Estimates from a network trained on simulations for possibly hypothetical materials:

We ran ML-r2SCAN+rVV10 on non-crystalline Si0.8B0.14Ge0.06Ox (remark: a learned potential made the glass) and found that its formation energy is -2.8 eV per atom.
When AlBaON (space group Cmce, orthorhombic) is calculated with ML-r2SCAN+rVV10, the mh* is 1.3 mₑ.
We ran ML-DFT (r2SCAN) on Pt15Co2Y2 (space group R-3m, rhombohedral) and found that its ωp is 3.3 eV.
We ran ML-hybrid DFT (HSE06) on Zn19CdGe20N40 (space group P1, triclinic) and found that its predicted Eg is 2.9 eV.
When trigonal Ge2As2Te5 (0001) deposited on orthorhombic Ag2SO4 (001) is calculated with ML-r2SCAN+rVV10 (remark: this method failed a lab check), the ideal work of separation (W_sep) is 0.5 J/m².
We ran ML-DFT (r2SCAN) on Pt3Mg on amorphous ZrO2 with 4.5 O/nm² between them (remark: a learned potential made the glass; this method failed a lab check) and found that its effective metal work function is 5.2 eV.
We ran ML-DFT (r2SCAN) on a neutral iridium-site vacancy (V_Ir) in N3Ir4Cu2 (space group Immm, orthorhombic) (Ir-rich growth conditions) and found that its energy of formation is 0.5 eV.
When Cu3Si (space group Pmm2, orthorhombic) is calculated with ML-DFT (r2SCAN), the shear modulus of elasticity is 59 GPa.
We ran ML-r2SCAN+rVV10 on amorphous Si49Co43Ni8 oxynitride with 20% N (remark: a learned potential made the glass) and found that its elastic modulus (E) is 96 GPa.
We ran ML-r2SCAN with HSE06 band edges on an yttrium-site vacancy (V_Y) in YLi2SbS4 (space group Imma, orthorhombic) (at the defect's most favorable μ limit) (remark: further charges may be stable) and found that its energy of defect formation with the Fermi level at the gap centre is -0.3 eV.
When the (Au_Mg + Mg_Au) defect complex in Au11MgSr (space group C2/m, monoclinic) (charge: 0) is calculated with ML-DFT (r2SCAN), the formation energy of a close antisite pair is 0.4 eV.
We ran ML-r2SCAN+rVV10 on a (20-21)-oriented surface of ordered Ba0.25Ca0.75Te (space group P6_3/mmc, hexagonal) and found that its IP is 4.6 eV.